Properties predicted by machine learning for real and hypothetical materials (not first-principles results):

[ML-r²SCAN] Th4Ta3Co3Si5 [Fmm2]: heat of formation = -0.59 eV/atom